Machine-learning estimates, not calculations

Compound	Symmetry	System	Functional	Migration barrier [eV]
monoclinic zirconium dioxide	P2$_1$/c, No. 14	Mn interstitial migration, charge state +4	ML-DFT-r2SCAN	2.42